Surrogate-model predictions

formula	functional	ideal work of separation (W_sep) [J/m2]
Ti₅Si₄(001) on a hexagonal NbN(101̄2) substrate	estimated r²SCAN+rVV10	4.1
Nb₃Sn(100) on a Pt(100) substrate	estimated r²SCAN+rVV10	5.7